Properties predicted by machine learning (not calculations).

crystal	functional	remark	electron barrier from the first layer into the second [eV]
junction between β-(AlxGa1−x)2O3 (x = 0.75) and β-(AlxGa1−x)2O3 (x = 0.375) on β-Ga2O3(001)	an ML model of a dielectric-dependent hybrid with spin–orbit coupling	this method failed a lab check	-0.64
junction between β-Al0.5In0.25Ga1.25O3 and β-(AlxGa1−x)2O3 (x = 0.375) on β-Al0.25In0.25Ga1.5O3(001)	an ML model of a dielectric-dependent hybrid with spin–orbit coupling	this method failed a lab check	0.39
junction between LaInO3 and NaSbO3 on SrTiO3(001)	an ML model of a dielectric-dependent hybrid with spin–orbit coupling	this method failed a lab check	-2.75
β-In0.5Ga1.5O3/β-In0.25Ga1.75O3 on β-Al0.75Ga1.25O3(001)	an ML model of a dielectric-dependent hybrid with spin–orbit coupling	this method failed a lab check	0.21
β-Al0.75In0.5Ga0.75O3/β-Al1.5Ga0.5O3 on β-Al0.75In0.25GaO3(001)	an ML model of a dielectric-dependent hybrid with spin–orbit coupling	this method failed a lab check	1.21
junction between PbTiO3 and PbHfxTi1−xO3 (x = 0.5) on SrTiO3(001)	an ML model of a dielectric-dependent hybrid with spin–orbit coupling	this method failed a lab check	0.61
junction between KNbO3 and PbHfxTi1−xO3 (x = 0.5) on La0.5Y0.5ScO3(001)	an ML model of a dielectric-dependent hybrid with spin–orbit coupling	this method failed a lab check	1.13
junction between SrZrxSn1−xO3 (x = 0.25) and SrTixGe1−xO3 (x = 0.25) on Ba0.5Ca0.5Hf0.75Ge0.25O3(001)	an ML model of a dielectric-dependent hybrid with spin–orbit coupling	this method failed a lab check	-0.91
β-AlGaO3/β-Al1.5In0.5O3 on β-AlGaO3(−201)	an ML model of a dielectric-dependent hybrid with spin–orbit coupling	this method failed a lab check	0.03
LaGa0.75Sc0.25O3/La0.5Y0.5ScO3 on PbHf0.5Ti0.5O3(001)	an ML model of a dielectric-dependent hybrid with spin–orbit coupling	this method failed a lab check	-0.07
junction between AgNbO3 and LaScO3 on BaTiO3(001)	an ML model of a dielectric-dependent hybrid with spin–orbit coupling	this method failed a lab check	3.14
PbTiO3/AgNbO3 on Ba0.5Pb0.5TiO3(001)	an ML model of a dielectric-dependent hybrid with spin–orbit coupling	this method failed a lab check	-0.45
junction between KNbO3 and YScxIn1−xO3 (x = 0.25) on K0.5Ag0.5NbO3(001)	an ML model of a dielectric-dependent hybrid with spin–orbit coupling	this method failed a lab check	2.53
junction between PbTiO3 and AgNbO3 on NaSbO3(001)	an ML model of a dielectric-dependent hybrid with spin–orbit coupling	this method failed a lab check	-0.52
junction between KTaxNb1−xO3 (x = 0.25) and BaxSr1−xHfO3 (x = 0.5) on LaInO3(001)	an ML model of a dielectric-dependent hybrid with spin–orbit coupling	this method failed a lab check	2.70
β-Al1.25Ga0.75O3/β-Al1.5In0.5O3 on β-Al1.25Ga0.75O3(001)	an ML model of a dielectric-dependent hybrid with spin–orbit coupling	this method failed a lab check	-0.47
junction between LaAlxLu1−xO3 (x = 0.5) and BaxSr1−xHfO3 (x = 0.5) on NdScO3(001)	an ML model of a dielectric-dependent hybrid with spin–orbit coupling	this method failed a lab check	-1.20
junction between Sr0.5Pb0.5Zr0.25Ti0.75O3 and BaSnO3 on HTaO3(001)	an ML model of a dielectric-dependent hybrid with spin–orbit coupling	this method failed a lab check	-0.49
junction between LaGaO3 and PbTiO3 on KTa0.5Nb0.5O3(001)	an ML model of a dielectric-dependent hybrid with spin–orbit coupling	this method failed a lab check	-1.99
junction between β-AlInxGa1−xO3 (x = 0.25) and β-Al1.25In0.5Ga0.25O3 on β-Al0.5Ga1.5O3(001)	an ML model of a dielectric-dependent hybrid with spin–orbit coupling	this method failed a lab check	-0.13
junction between β-(InxGa1−x)2O3 (x = 0.125) and β-(AlxGa1−x)2O3 (x = 0.625) on β-Ga2O3(001)	an ML model of a dielectric-dependent hybrid with spin–orbit coupling	this method failed a lab check	1.25
Ba0.5Ca0.5Zr0.5Hf0.5O3/Ba0.5Sr0.5HfO3 on KTa0.5Nb0.5O3(001)	an ML model of a dielectric-dependent hybrid with spin–orbit coupling	this method failed a lab check	0.20
junction between Ba0.5Sr0.5Sn0.25Ge0.75O3 and KNbO3 on KTaO3(001)	an ML model of a dielectric-dependent hybrid with spin–orbit coupling	this method failed a lab check	0.77
KTa0.5Sb0.5O3/CaZrO3 on KTaO3(001)	an ML model of a dielectric-dependent hybrid with spin–orbit coupling	this method failed a lab check	1.32
junction between β-AlxIn1−xGaO3 (x = 0.75) and β-(AlxGa1−x)2O3 (x = 0.25) on β-Sc2O3(001)	an ML model of a dielectric-dependent hybrid with spin–orbit coupling	this method failed a lab check	-0.04
junction between BaHfxTi1−xO3 (x = 0.75) and CaHfO3 on KTaO3(001)	an ML model of a dielectric-dependent hybrid with spin–orbit coupling	this method failed a lab check	2.00
junction between SrxCa1−xSnO3 (x = 0.5) and SrZrxSn1−xO3 (x = 0.75) on PrScO3(001)	an ML model of a dielectric-dependent hybrid with spin–orbit coupling	this method failed a lab check	1.96
junction between SrHfxTi1−xO3 (x = 0.5) and LaScO3 on LaScO3(001)	an ML model of a dielectric-dependent hybrid with spin–orbit coupling	this method failed a lab check	1.62
junction between LaInO3 and Y0.5Bi0.5Sc0.25Lu0.75O3 on GdScO3(001)	an ML model of a dielectric-dependent hybrid with spin–orbit coupling	this method failed a lab check	0.09
Y0.5Bi0.5Al0.5Lu0.5O3/NaTaO3 on NdScO3(001)	an ML model of a dielectric-dependent hybrid with spin–orbit coupling	this method failed a lab check	-0.88
junction between BiYO3 and KTaO3 on NdScO3(001)	an ML model of a dielectric-dependent hybrid with spin–orbit coupling	this method failed a lab check	-0.94
junction between KTaO3 and Ba0.5Pb0.5Sn0.25Ti0.75O3 on PbTiO3(001)	an ML model of a dielectric-dependent hybrid with spin–orbit coupling	this method failed a lab check	-0.17